Crystal, Symmetry, System, Method, Remark, Result
MgSiP2, P21/c, "Mg and Si on each other's sites, charge: 0", ML-r2SCAN+rVV10, -, energy cost of swapping two nearby atoms 1.92 eV
hexagonal Rb6MoP4 (10-10), P6_3mc, -, ML-r2SCAN+rVV10, -, surface formation energy 0.31 J m⁻²
glassy Hf0.84Y0.16O1.303N0.411, -, -, ML-r2SCAN+rVV10, a learned potential made the glass, formation energy relative to the pure elements -3.25 eV per atom
CaTa4O11 (11-20) on a tetragonal hafnium oxide (101) substrate, -, -, ML-r2SCAN+rVV10, this method failed a lab check, W_sep 1.88 J m⁻²
rhombohedral Ba2Sr3O5, R-3m, -, ML-r2SCAN meta-GGA, -, formation enthalpy -2.89 eV per atom
glassy In4Te7S89, -, -, ML-r2SCAN+rVV10, a learned potential made the glass, Young's modulus (Y) 11.9 GPa
K4Ba4Mn4H23, P-3m1, -, ML-HSE06 hybrid DFT, -, predicted band gap 0.19 eV
KPt3In5Ga, Pmmn, -, ML-r2SCAN+rVV10, -, predicted band gap 0.00 eV
4H-SiC with an a-LuTaO4 overlayer, -, -, ML-r2SCAN with hybrid band edges, a learned potential made the glass; this method failed a lab check, conduction-band offset ΔE_c (LuTaO4 relative to 4H-SiC) 0.37 eV
orthorhombic Mg3Si4Ni20Au9 (041), Cmcm, -, ML-r2SCAN meta-GGA, -, vacuum work function 4.66 eV
tetragonal Sr2CuZn4Ga3, P-4m2, -, ML-r2SCAN meta-GGA, -, formation enthalpy -0.33 eV per atom
orthorhombic ScAu7In5, Imm2, -, ML-r2SCAN meta-GGA, -, plasma frequency ω_p 4.20 eV